Sc6Ni5Pt [Cmmm] by ML-r2SCAN meta-GGA -> dip position in the reflection spectrum 525 nm
Ti3Mg2Si3Te20 [Ibca, #73], neutral titanium-site vacancy (VTi), at the Ti-rich extreme by ML-r2SCAN+rVV10 -> total magnetic moment change ΔM 0.02 μB
Y2SrF8 [C2/m, #12], temp. 300 K by ML-r2SCAN meta-GGA -> median heat-carrier MFP 8.4 nm
ZrCrLiS4 [Imma, #74] by ML-r2SCAN meta-GGA -> net spin moment 0.000 μ_B/atom
Ag3Cu4In2 [C2/m, #12] by ML-r2SCAN meta-GGA -> imaginary part of the interband dielectric function at 1.25 eV 7.9
Co2MgS4 [Fd-3m, #227] by ML-r2SCAN meta-GGA -> valence-band separation Ev1 − Ev2 0.000 eV
Nb4VPd [C2/m] by ML-r2SCAN meta-GGA -> resistivity–mean free path product along the best axis 9.6 ×10⁻¹⁶ Ω m²
Mg3S4 [P-421m] by ML-r2SCAN+rVV10 -> average volume per atom 21.8 Å³/atom
CuMnAsO4 [I41/amd], at 300 K by ML-r2SCAN meta-GGA -> upper cut-off frequency enclosing 50% of the integrated spectral thermal conductivity κ(ω) 61.6 cm^-1
CsLi2TcCl9 [R-3] by ML-r2SCAN+rVV10 -> mdh* 7.0 m0
Ti2GeSi [P21/m] by ML-r2SCAN meta-GGA -> imaginary part of the interband dielectric function at 3 eV 13.2
Al5Zr2Ge [Pbam, #55] by ML-r2SCAN meta-GGA -> absorption cross section per particle volume (C_abs/V) for a small sphere immersed in water, 400 to 700 nm 14.8 μm²/μm³